Source of all values: a machine-learned model estimating the named method's output, not calculations or measurements. Some random noise has been added.

Result for a single As2SiV defect in diamond-cubic germanium (Fd-3m), ML-DFT-HSE06 level, total neutral-cluster binding energy: 3.22 eV.
The ML-DFT-r2SCAN result for the segregation energy (best interface site versus semiconductor bulk, negative values favour pile-up) of aluminum occupying one Si site at the Si(111) face beneath a layer of TaN (remark: an idealized interface) is -2.00 eV.
Entry for an antimony-for-scandium substitution complexed with a fluorine interstitial defect (Sb_Sc–F_i) in cubic Sc2O3 (Ia-3): ML-DFT-HSE06 binding energy Eb for neutral pair from neutral constituents (energy cost of separating the pair) = 4.95 eV.
Property: E_bind (neutral defects, > 0 is attractive); system: a La-for-Si substitution neighboring a N-for-Ge substitution (LaSi–NGe) in zincblende SiGe (F-43m, modeled as an ordered alloy); ML-DFT-HSE06 value: about 3.70 eV.
Going by ML-r2SCAN+rVV10, the separation energy per unit area (after relaxation, impurity kept on the side that minimizes the energy) for the Rh(111)-on-FeB-structured TiSi(110) interface carrying fluorine impurities at 8.1e14 cm⁻² (remark: this method has passed no lab check, and failed one on pairs that react) should be 2.85 J/m².
Evaluating the dopant segregation energy for the Nb_i defect at the SiGe(001) face beneath a layer of Ag (remark: an idealized interface) with ML-DFT-r2SCAN gives -0.5 eV.
We consider a defect pair in single-layer MoSe2 with the Ba_Mo substitutional defect next to an adsorbed molybdenum atom, for which the ML-DFT-HSE06 binding energy (separated minus paired, all defects neutral) is 2.0 eV.
The ML-DFT-HSE06 result for the complex binding energy (neutral pair from neutral constituents, energy cost of separating the pair) of Cd on Si's site next to interstitial Mn in zinc-blende SiGe (F-43m, an ordered alloy) is 2.01 eV.
As for V_Sc–H_i in cubic scandium sesquioxide (Ia-3, No. 206), the binding energy (positive if they attract) (between neutral defects) with ML-DFT-HSE06 comes out at 5.1 eV.
Result for Sr on Ge's site next to interstitial Pd in diamond-cubic Ge (Fd-3m), ML-DFT-HSE06 level, association energy for neutral defects (positive = bound): 1.6 eV.
The segregation energy (dopant energy at the best interface site minus that inside the semiconductor) obtained with ML-DFT-r2SCAN for an extra sodium atom between lattice sites at the Si(001) face beneath a layer of Mo (remark: an idealized interface) is -1.5 eV.
